Approximate values: calculated results with some random noise added.

The unrelaxed work of separation that approximate r2SCAN assigns to the largely disordered IrSc/amorphous ZrO₂ interface, with 4.5 O/nm² at the interface (remark: a learned potential made the glass) is about 3.33 J/m².
We consider Nb on Hf's site next to a vacancy of Hf in monoclinic HfO2 (P21/c) (remark: the host may rearrange around Nb_Hf–v_Hf(0); Nb_Hf–v_Hf can rearrange into a lower defect; the host may rearrange around v_Hf(0)), for which the approximate HSE06 binding energy (positive if they attract) (between neutral defects) is 2.0 eV.
Entry for a (10-14) grain boundary in Ru, second form, with C in hole 2: approximate r2SCAN segregation energy per defect = about -1.32 eV.
Method: approximate r²SCAN+rVV10 with HSE06 band edges; property: hole barrier; structure: single-layer MoS₂/Cd(0001) (remark: this method failed a lab check: a barrier's change between two contacts, against spectra); value: 2.17 eV.
Here the segregation energy (from the interior of Ge) for interstitial copper at the interface of GaAs grown on (001)-oriented germanium (1.55×10¹⁴ atoms/cm²) (remark: another sort of site lies lower) is given by approximate r2SCAN as about -0.06 eV.
[approximate r²SCAN+rVV10 with HSE06 band edges] The electron barrier from the lower sheet into the upper for monolayer MoSeS stacked on monolayer MoS₂ is -0.27 eV.
In the approximate HSE06 description of a defect pair of Li substituting for Mg and B substituting for Mg in magnesia (Fm3̄m, cubic), the binding energy (positive if they attract) (between neutral defects) is 6.81 eV.
Going by approximate HSE06, the segregation energy (from the interior of In0.5Ga0.5P) for Be replacing Al, Ga or In at the interface of In₀.₅Al₀.₅P grown on (001) In₀.₅Ga₀.₅P (1.55×10¹⁴ atoms/cm²) should be 0.02 eV.
Within the approximate r2SCAN approximation, the solute-vacancy binding energy (positive if they attract) for V_Au-mediated Ni_Au diffusion in fcc gold (remark: 2 of the search's elastic bands or relaxations gave no result, which could hide a lower path) takes the value about -0.02 eV.
For a system consisting of monolayer W₀.₅Mo₀.₅Te₂ stacked on monolayer In2Se3-oct (remark: unreliable, as it has next to no gap; this method failed a lab check: barrier for holes), the approximate r²SCAN+rVV10 with HSE06 band edges hole barrier from the lower sheet into the upper is about -2.0 eV.
Property: electron barrier; system: the Mo₃Si/Si(100) interface, with segregated B (remark: this method failed its lab check); approximate r²SCAN with HSE06 band edges value: 0.67 eV.
System: the Si₂N₂O(110) [Cmc2₁]/ZnS(110) [F4̄3m] heterojunction; functional: approximate r²SCAN+rVV10 with HSE06 band edges; valence offset (film less substrate): -0.1 eV.
